Calculated results with some random noise added

tetragonal GeO2, substitutional Ga impurity at the Ge site next to a substitutional Ga impurity at the Ge site by approximate HSE06 => binding energy (positive if they attract) (Ga_Ge(0) + Ga_Ge(0) → Ga_Ge–Ga_Ge(0)) 0.38 eV